Estimates, from a fitted model

For each compound: ML-estimated Hill shear modulus [GPa]; ML-estimated highest phonon frequency [cm⁻¹]; ML-estimated bulk modulus [GPa]; ML-estimated room-temperature thermal conductivity [W/(m K)]; ML-estimated formation energy [eV/atom]
Co3.04Rh0.8536Ir0.0264Ta0.08 = 90 270 194 48.7 -0.02
Cd3Hf3As2P = 49 320 97 7.4 -0.71
Ca2.85Sr0.15P2 = 27 300 48.9 2.51 -1.30
BiP5O14 = 35 1300 50.0 2.20 -2.21
DyNb7W = 42 240 152 15.2 0.00
Gd0.7Sm0.3Pt2 = 66 220 164 10.9 -1.05
Hf3InCN = 110 620 193 17.0 -1.17
Ti2.7Nb0.3Al1.1C1.8 = 120 670 161 25.1 -0.80
Ba6CoCu3Sb2O15 = 47 690 100 1.74 -2.20
La0.75Lu0.25 = 17 120 31.5 11.0 -0.06
BaSm2B2Se7 = 20 690 41.0 0.78 -1.40
Sr3Co4Ge4 = 38 280 68 4.28 -0.44
Pr2Al3Ni3Pt4 = 54 310 141 18.8 -0.86
CaZr2 = 24 210 52 20.2 0.01
Ca2HgGeO5 = 39 810 98 2.33 -2.33
InSiMo = 90 390 137 11.5 -0.20